A fitted model's guesses for known or invented materials.

NiAl(110) on Ti-ended PbTiO3(100) (tetragonal perovskite structure) by ML-r2SCAN+rVV10 with HSE06 band edges => E<sub>c</sub> − E<sub>F</sub> at the interface 0.55 eV
Mg2Au on BeTe(001) by ML-r2SCAN => areal energy density of the interface 0.17 J/m²
NaAg3Ti2O6 (space group C2/m), (31-2) surface by ML-r2SCAN => ionization potential (IP) 5.34 eV
a-HfO<sub>2</sub>–crystalline NbTaN<sub>2</sub> interface by ML-r2SCAN (remark: a learned potential made the glass) => rigid work of separation 1.46 J/m²